Surrogate-model predictions

Calculations on the tetragonal Nb5Se4(100)/rhombohedral Sb2TeSe2(0001) interface with ML-estimated r2SCAN+rVV10 (remark: this method failed a lab check: work of separation) yield a W_sep of 0.2 J/m^2.
Calculations on Os(0001) on HfGeO4(112) (scheelite structure) with ML-estimated r2SCAN+rVV10 (remark: this method failed a lab check: a work of adhesion's change between two substrates) yield a W_sep of 1.99 J/m^2.
Calculations on the orthorhombic Ta5B6(010)/rhombohedral Ni3C(10-14) interface with ML-estimated r2SCAN+rVV10 yield a W_sep of 5.66 J/m^2.
With ML-estimated r2SCAN+rVV10, we obtain for the fcc Au(111)/orthorhombic GdAlO3(100) interface (remark: this method failed a lab check: work of separation) a W_sep of 1.05 J/m^2.
Calculations on the tetragonal TiSb2(110)/rock-salt PaAs(100) interface with ML-estimated r2SCAN+rVV10 yield a W_sep of 1.4 J/m^2.
Calculations on the hexagonal Co(0001)/zinc-blende ZnTe(111)A interface with ML-estimated r2SCAN+rVV10 (remark: this method failed a lab check: work of separation) yield a W_sep of 1.49 J/m^2.
With ML-estimated r2SCAN+rVV10, we obtain for the orthorhombic PdGe(011)/orthorhombic Mo2C(101) interface a W_sep of 3.7 J/m^2.
Calculations on the orthorhombic CrB(010)/cubic TaC(100) interface with ML-estimated r2SCAN+rVV10 yield a W_sep of 3.78 J/m^2.
Calculations on Fm-3m Al(111) on Pnma LaInO3(110) with ML-estimated r2SCAN+rVV10 (remark: this method failed a lab check: work of separation) yield a W_sep of 1.66 J/m^2.
With ML-estimated r2SCAN+rVV10, we obtain for the cubic LaH2(110)/tetragonal YSi2(103) interface a W_sep of 1.32 J/m^2.
Calculations on Y2SiO5(001) covered by Sb(0001) with ML-estimated r2SCAN+rVV10 (remark: this method failed a lab check: a work of adhesion's change between two substrates) yield a W_sep of 0.39 J/m^2.
With ML-estimated r2SCAN+rVV10, we obtain for P21/m TaSe3(001) on P-3m1 Pr2O2S(0001) (remark: this method failed a lab check: work of separation) a W_sep of 0.66 J/m^2.
With ML-estimated r2SCAN+rVV10, we obtain for P63/mcm Y5Ge3(10-10) on Pm-3m YZn(110) a W_sep of 2.48 J/m^2.
With ML-estimated r2SCAN+rVV10, we obtain for R-3m NaScO2(0001) on P63mc ZnO(0001)B a W_sep of 2.12 J/m^2.
Calculations on the hexagonal Dy(0001)/tetragonal Ir3Si(101) interface with ML-estimated r2SCAN+rVV10 yield a W_sep of 4.71 J/m^2.
With ML-estimated r2SCAN+rVV10, we obtain for YAlO3(010) covered by Al(001) (remark: this method failed a lab check: a work of adhesion's change between two substrates) a W_sep of 2.3 J/m^2.
With ML-estimated r2SCAN+rVV10, we obtain for the TiSi2(010) [Fddd]/hexagonal Y5Ge3(0001) interface a W_sep of 2.98 J/m^2.
With ML-estimated r2SCAN+rVV10, we obtain for the orthorhombic InS(100)/orthorhombic Sc2Te3(001) interface a W_sep of 0.56 J/m^2.
Calculations on the cubic SnTe(100)/tetragonal HgCdTe2(100) [zincblende (110)] interface with ML-estimated r2SCAN+rVV10 yield a W_sep of 0.48 J/m^2.
With ML-estimated r2SCAN+rVV10, we obtain for the tetragonal CuAl2(110)/tetragonal Ta2B(001) interface a W_sep of 3.53 J/m^2.
Calculations on Fm-3m Ir2P(111) on P63/m Nb3S4(10-10) with ML-estimated r2SCAN+rVV10 yield a W_sep of 2.05 J/m^2.
With ML-estimated r2SCAN+rVV10, we obtain for Im-3m W(111) on P63/mmc Ti3AlC2(0001) a W_sep of 4.22 J/m^2.
With ML-estimated r2SCAN+rVV10, we obtain for Si2N2O(110) covered by Ir(001) (remark: this method failed its lab check) a W_sep of 2.32 J/m^2.
Calculations on tetragonal zirconia-structured HfO2(001) covered by Sr(001) with ML-estimated r2SCAN+rVV10 (remark: this method failed a lab check: a work of adhesion's change between two substrates) yield a W_sep of 1.15 J/m^2.